## Zr$_3$Ga on top of amorphous ZrO$_2$
ML-r²SCAN results
remark: a learned potential made the glass
work of separation W$_{sep}$ without relaxation: 3.8 J m⁻²

## crystalline TaCoN$_2$ on top of amorphous Al$_2$O$_3$, with 2 interfacial O atoms per nm²
ML-r²SCAN results
remark: a learned potential made the glass
work of separation W$_{sep}$ without relaxation: 2.6 J m⁻²

## crystalline W3Ni on amorphous Al2O3
ML-r²SCAN results
remark: a learned potential made the glass
work of separation W$_{sep}$ without relaxation: 2.5 J m⁻²

## Ta$_3$V on top of amorphous SiO$_2$
ML-r²SCAN results
remark: a learned potential made the glass
work of separation W$_{sep}$ without relaxation: 2.5 J m⁻²